# Predictions of a model fitted to DFT for known or invented materials

- melt-quenched amorphous Si-Al-Sc-O-N (cation ratio Si:Al:Sc = 67:29:4, N/(N+O) = 0.4): ML-HSE06 (remark: a learned potential made the glass) estimated bandgap energy with band tails included 4.2 eV
- melt-quenched amorphous Ge–Si–Se (3 at.% Ge, 27 at.% Si and 70 at.% Se): ML-r2SCAN+D3 (remark: a learned potential made the glass) estimated E_gap (excl. tail states) 2.2 eV
- melt-quenched amorphous Ge–Si–S (11 at.% Ge, 41 at.% Si and 48 at.% S): ML-HSE06 (remark: a learned potential made the glass) estimated E_gap (excl. tail states) 2.5 eV
- amorphous Sc48Ta29Si23 oxide: ML-HSE06 (remark: a learned potential made the glass) estimated bandgap energy with band tails included 5.1 eV
- melt-quenched amorphous Mg₀.₄₁Al₀.₂₉Si₀.₂₃Sr₀.₀₇Ox: ML-HSE06 (remark: a learned potential made the glass) estimated bandgap energy with band tails included 5.1 eV
- amorphous Si47Mg39Ti14 oxide: ML-HSE06 (remark: a learned potential made the glass) estimated bandgap energy with band tails included 4.5 eV
- melt-quenched amorphous Al-Si-Y-O-N (cation ratio Al:Si:Y = 45:38:17, N/(N+O) = 0.2): ML-HSE06 (remark: a learned potential made the glass) estimated bandgap energy with band tails included 4.6 eV
- melt-quenched amorphous Ge–Sb–Te (18 at.% Ge, 11 at.% Sb and 71 at.% Te): ML-HSE06 (remark: a learned potential made the glass) estimated E_gap (excl. tail states) 1.2 eV
- melt-quenched amorphous Al₀.₆₇Sr₀.₁₈Si₀.₁₅Ox: ML-r2SCAN (remark: a learned potential made the glass) estimated bandgap energy with band tails included 4.2 eV
- melt-quenched amorphous Ti-Si-O-N (cation ratio Ti:Si = 62:38, N/(N+O) = 0.39): ML-r2SCAN (remark: a learned potential made the glass) estimated bandgap energy with band tails included 1.9 eV
- amorphous Si61Al20La19 oxynitride with 19% N: ML-HSE06 (remark: a learned potential made the glass) estimated bandgap energy with band tails included 4.6 eV
- amorphous Si48La46Ti6 oxynitride with 13% N: ML-r2SCAN (remark: a learned potential made the glass) estimated bandgap energy with band tails included 3.1 eV